Machine-learning estimates, not calculations

surrogate r²SCAN+rVV10 gives orthorhombic SrSn(010) deposited on hexagonal PbI2(0001) [4H polytype] (remark: this method failed a lab check: work of separation) a work of separation of 0.4 J m⁻².

surrogate r²SCAN+rVV10 gives cubic TbAs(100) deposited on hexagonal MoC(11-20) a work of separation of 2.3 J m⁻².

surrogate r²SCAN+rVV10 gives orthorhombic Co2Si(101) deposited on hexagonal BN(0001) (remark: this method failed a lab check: work of separation) a work of separation of 0.8 J m⁻².

surrogate r²SCAN+rVV10 gives tetragonal CrO2(110) deposited on orthorhombic CrB4(001) a work of separation of 2.6 J m⁻².

surrogate r²SCAN+rVV10 gives cubic DyH2(111) deposited on cubic CoGa(111) a work of separation of 2.9 J m⁻².

surrogate r²SCAN+rVV10 gives hexagonal V2GaC(0001) deposited on cubic LaSb(100) a work of separation of 2.5 J m⁻².

surrogate r²SCAN+rVV10 gives a Ce(111)/MnP-type PdSi(111) stack (remark: this method has passed no lab check, and failed one on pairs that react) a work of separation of 2.9 J m⁻².

surrogate r²SCAN+rVV10 gives tetragonal MnAl(001) deposited on cubic TlBr(110) (remark: this method failed a lab check: work of separation) a work of separation of 0.9 J m⁻².

surrogate r²SCAN+rVV10 predicts that a Be(0001)/rock salt-type HfC(110) stack (remark: this method has passed no lab check, and failed one on pairs that react) has a work of separation of 3.9 J m⁻².

surrogate r²SCAN+rVV10 gives cubic V(110) deposited on trigonal GeO2(10-11) (remark: this method failed a lab check: work of separation) a work of separation of 3.5 J m⁻².

surrogate r²SCAN+rVV10 gives R-3 Ba2BiSbO6(11-20) on F-43m AlSb(110) a work of separation of 1.6 J m⁻².

surrogate r²SCAN+rVV10 predicts that orthorhombic YSi(111) deposited on cubic TiC(100) has a work of separation of 1.8 J m⁻².

surrogate r²SCAN+rVV10 predicts that Pm-3m Ni3Ge(110) on Pnma Cs2S(100) (remark: this method failed a lab check: work of separation) has a work of separation of 0.6 J m⁻².

surrogate r²SCAN+rVV10 predicts that cubic Co(100) deposited on monoclinic TiO(20-1) has a work of separation of 3.4 J m⁻².